This document contains no calculations or measurements, only machine-learned estimates of what each named method would give. Some random noise has been added.

Based on estimated HSE06, the stepwise interstitial binding energy for Au at an interstitial site bound to the AsV cluster in germanium (remark: all defects neutral) is estimated at 4.5 eV.
The predicted binding energy (separated minus paired, all defects neutral) for an interstitial Pt atom paired with a single Pt atom replacing Si at nearest-neighbour distance in zircon, ZrSiO4, using estimated HSE06, is about 5.8 eV.
For reference, the estimated r2SCAN interface segregation energy (referenced to the dopant inside the semiconductor, negative if the best interface site attracts it) for BaGe6 on Si(001) with substitutional N on the Si site at the interface (remark: an idealized interface) is -2.3 eV.
The estimated HSE06 result for the pair binding energy (energy of the isolated neutral defects minus that of the neutral pair) of Cr on the Si sublattice and a vacancy left by a missing C atom on neighbouring sites in 4H-SiC is about 2.7 eV.
The predicted work of separation (relaxed, with the impurity staying on whichever surface gives the lower energy) for Ca(111) in contact with TaN-ended Ta2N(-12-11) (ε-Fe2N structure) across an interface containing an amount of B equivalent to 1.12 ML (remark: this method has passed no lab check, and failed one on pairs that react), using estimated r2SCAN+rVV10, is about 2.62 J/m².
Estimated HSE06 vacancy-dopant cluster binding energy (amount by which the neutral cluster lies below all its isolated neutral parts) for the MgSbV cluster in Ge (Fd-3m): 3.57 eV.
In this work, the interfacial segregation energy (energy at the preferred interface site, taking the semiconductor interior as zero) for interstitial Cu at the interface between PtSi and Ge(111) (remark: an idealized interface) at the estimated r2SCAN level is -1.05 eV.
For the impurity-modified work of separation for Au(001) in contact with B-ended NbB2(0001) (aluminium diboride structure) across an interface containing O at 14.0 atoms per nm² (remark: not checked against measurements), the estimated r2SCAN value is 0.0 J/m2.
For the pair binding energy of a complex of the Se_P substitutional defect and interstitial Zn at nearest-neighbour separation in GaP (F-43m) (remark: all defects neutral), estimated HSE06 yields 0.35 eV.
For the nearest-neighbour pair of an extra Pt atom between lattice sites and substitutional Zr on the Ge site in germanium (remark: all defects neutral), the defect-pair binding energy at the estimated HSE06 level of theory is 2.5 eV.
Going by estimated HSE06, the pair binding strength (energy by which the neutral pair lies below its separate neutral constituents) for the 1NN complex of one Ta atom in an interstitial position with one As atom in place of a host O atom in GeO2 (P42/mnm) should be 2.71 eV.
The table lists the estimated r2SCAN bulk-to-interface segregation energy for a substitutional Ga atom located at the Si(001)/TaPt2 (relaxed from COD 1523693) boundary (remark: an idealized interface) as -1.0 eV.
